Estimated by a model fitted to DFT

Formula & Functional & Remark & Result \\
\hline
Pm-3m BaZrO3(100) on Pnma CuSbS2(001) & ML-estimated r2SCAN+rVV10 & - & work of separation per unit area 0.72 J/m2 \\
zinc fluoride (110) on top of aluminum phosphide (110) & ML-estimated r2SCAN+rVV10 & - & work of separation per unit area 1.53 J/m2 \\
sodium(110) deposited on silica(100) (rutile type) & ML-estimated r2SCAN+rVV10 & this method failed a lab check: a work of adhesion's change between two substrates & interface separation energy 0.73 J/m2 \\
dihafnium sulfide (101̄0) on top of calcium fluoride (111) & ML-estimated r2SCAN+rVV10 & this method failed a lab check: work of separation & work of separation per unit area 0.75 J/m2 \\